compound, method, remark, electron barrier [eV]
monolayer h-BN on HfSiS, ML-r²SCAN+rVV10 with HSE06 band edges, this method failed a lab check, 3.63
ML MoSe2/Pt3Sn (111) interface, ML-r²SCAN+rVV10 with HSE06 band edges, this method failed a lab check, 0.82